Estimates, from a fitted model

Columns: ML-estimated band gap [electronvolts]; ML-estimated Young modulus [GPa]; ML-estimated thermal conductivity [W/(cm K)]
AsNiN: 0.82 214 0.13
Ga3.95In0.05TiO8: 3.68 211 0.044
Gd0.21Y1.79S3: 2.50 86 0.017
Mg2.03Cu0.97V2O8: 2.17 149 0.028
BiInSe: 0.54 36.1 0.014
InAg1.75Sb5.69Bi0.06Se11: 0.91 37.5 0.0054
Cs2Ti3CdS8: 1.32 41.5 0.0071
CuZn0.12Cd1.88InSe4: 1.12 51 0.027